Learned estimates of DFT results for real and hypothetical materials (not simulated directly).

Formula  Functional  Remark  n-type Schottky barrier height [eV]
PbSe(100) covered by TaB2(0001)  ML-r²SCAN+rVV10 with HSE06 band edges  this method failed a lab check  -0.09